a crystalline Ru₃Cu/amorphous HfO₂ stack, with 2 interfacial O atoms per nm² was studied in ML-DFT-r2SCAN (remark: a learned potential made the glass; this method failed a lab check), where its metal gate effective work function equals 4.8 eV.

a TaLa/amorphous SiO₂ stack was studied in ML-DFT-r2SCAN (remark: a learned potential made the glass; this method failed a lab check), where its metal gate effective work function equals 3.1 eV.

Within ML-DFT-r2SCAN, an AlSn/amorphous ZrO₂ stack (remark: a learned potential made the glass; this method failed a lab check) is found to have a metal gate effective work function of 3.7 eV.

Within ML-DFT-r2SCAN, a CuCo₃/amorphous ZrO₂ stack (remark: a learned potential made the glass; this method failed a lab check) is found to have a metal gate effective work function of 4.2 eV.

a crystalline TaMo/amorphous Al₂O₃ stack, with 2 interfacial O atoms per nm² was studied in ML-DFT-r2SCAN (remark: a learned potential made the glass; this method failed a lab check), where its metal gate effective work function equals 4.1 eV.

Within ML-DFT-r2SCAN, a crystalline Ir₃Ag/amorphous HfSiO₄ stack (remark: a learned potential made the glass; this method failed a lab check) is found to have a metal gate effective work function of 5.1 eV.

Within ML-DFT-r2SCAN, a crystalline YMo/amorphous HfO₂ stack (remark: a learned potential made the glass; this method failed a lab check) is found to have a metal gate effective work function of 3.3 eV.

Within ML-DFT-r2SCAN, a WV/amorphous Al₂O₃ stack (remark: a learned potential made the glass; this method failed a lab check) is found to have a metal gate effective work function of 3.9 eV.